- crystalline NbC on a HfSiO₄ substrate, with 2 interfacial O atoms per nm²: ML-DFT (r2SCAN) (remark: a learned potential made the glass; this method failed a lab check) effective work function 5.4 eV
- crystalline Pd₃Zr on a ZrO₂ substrate, with 4.5 interfacial O atoms per nm²: ML-DFT (r2SCAN) (remark: a learned potential made the glass; this method failed a lab check) effective work function 4.3 eV
- crystalline AgHf on a HfO₂ substrate: ML-DFT (r2SCAN) (remark: a learned potential made the glass; this method failed a lab check) effective work function 3.6 eV
- Sb₃Y on a SiO₂ substrate: ML-DFT (r2SCAN) (remark: a learned potential made the glass; this method failed a lab check) effective work function 4.0 eV
- largely disordered AlHf on a ZrO₂ substrate: ML-DFT (r2SCAN) (remark: a learned potential made the glass; this method failed a lab check) effective work function 3.7 eV
- Ga₃Cu on a ZrO₂ substrate, with 4.5 interfacial O atoms per nm²: ML-DFT (r2SCAN) (remark: a learned potential made the glass; this method failed a lab check) effective work function 4.3 eV
- NiSi₃ on a ZrO₂ substrate: ML-DFT (r2SCAN) (remark: a learned potential made the glass; this method failed a lab check) effective work function 3.9 eV
- CuCd on a HfSiO₄ substrate: ML-DFT (r2SCAN) (remark: a learned potential made the glass; this method failed a lab check) effective work function 4.1 eV
- largely disordered AlAg on amorphous Al2O3: ML-DFT (r2SCAN) (remark: a learned potential made the glass; this method failed a lab check) effective work function 3.7 eV
- Mg₃Mn on a HfO₂ substrate: ML-DFT (r2SCAN) (remark: a learned potential made the glass; this method failed a lab check) effective work function 3.3 eV
- Zr3Ni on amorphous HfO2: ML-DFT (r2SCAN) (remark: a learned potential made the glass; this method failed a lab check) effective work function 3.5 eV
- crystalline Lu₃NbN₄ on a HfSiO₄ substrate, with 2 interfacial O atoms per nm²: ML-DFT (r2SCAN) (remark: a learned potential made the glass; this method failed a lab check) effective work function 4.2 eV
- Mn₃Ti on a ZrO₂ substrate: ML-DFT (r2SCAN) (remark: a learned potential made the glass; this method failed a lab check) effective work function 4.0 eV
- crystalline Ti₃Hf on a HfO₂ substrate: ML-DFT (r2SCAN) (remark: a learned potential made the glass; this method failed a lab check) effective work function 3.6 eV
- CuNi on a ZrO₂ substrate: ML-DFT (r2SCAN) (remark: a learned potential made the glass; this method failed a lab check) effective work function 4.2 eV
- Nb₃Au on a SiO₂ substrate: ML-DFT (r2SCAN) (remark: a learned potential made the glass; this method failed a lab check) effective work function 4.2 eV
- largely disordered LaY on a HfO₂ substrate, with 2 interfacial O atoms per nm²: ML-DFT (r2SCAN) (remark: a learned potential made the glass; this method failed a lab check) effective work function 3.3 eV
- Hf3Be on amorphous ZrO2: ML-DFT (r2SCAN) (remark: a learned potential made the glass; this method failed a lab check) effective work function 3.7 eV
- crystalline Hf₃Al on a ZrO₂ substrate: ML-DFT (r2SCAN) (remark: a learned potential made the glass; this method failed a lab check) effective work function 3.6 eV
- crystalline Ru₃Ti on a ZrO₂ substrate: ML-DFT (r2SCAN) (remark: a learned potential made the glass; this method failed a lab check) effective work function 4.2 eV
- Sb₃Os on a HfO₂ substrate: ML-DFT (r2SCAN) (remark: a learned potential made the glass; this method failed a lab check) effective work function 4.7 eV
- NiSc on amorphous ZrO2: ML-DFT (r2SCAN) (remark: a learned potential made the glass; this method failed a lab check) effective work function 3.6 eV
- AlLu on amorphous HfO2: ML-DFT (r2SCAN) (remark: a learned potential made the glass; this method failed a lab check) effective work function 3.3 eV
- Al₃Lu on a HfO₂ substrate: ML-DFT (r2SCAN) (remark: a learned potential made the glass; this method failed a lab check) effective work function 3.5 eV
- crystalline IrW on a HfO₂ substrate: ML-DFT (r2SCAN) (remark: a learned potential made the glass; this method failed a lab check) effective work function 4.4 eV
- MoHf on amorphous ZrO2: ML-DFT (r2SCAN) (remark: a learned potential made the glass; this method failed a lab check) effective work function 3.8 eV
- CuTc on amorphous SiO2: ML-DFT (r2SCAN) (remark: a learned potential made the glass; this method failed a lab check) effective work function 4.1 eV
- Co₃Ta on a HfO₂ substrate, with 7 interfacial O atoms per nm²: ML-DFT (r2SCAN) (remark: a learned potential made the glass; this method failed a lab check) effective work function 4.7 eV
- crystalline Ti₃MoC₄ on a ZrO₂ substrate, with 7 interfacial O atoms per nm²: ML-DFT (r2SCAN) (remark: a learned potential made the glass; this method failed a lab check) effective work function 3.9 eV
- Zn on a HfSiO₄ substrate: ML-DFT (r2SCAN) (remark: a learned potential made the glass; this method failed a lab check) effective work function 4.1 eV
- NiRh on amorphous ZrO2: ML-DFT (r2SCAN) (remark: a learned potential made the glass; this method failed a lab check) effective work function 4.6 eV
- crystalline LuTa on an Al₂O₃ substrate, with 2 interfacial O atoms per nm²: ML-DFT (r2SCAN) (remark: a learned potential made the glass; this method failed a lab check) effective work function 3.5 eV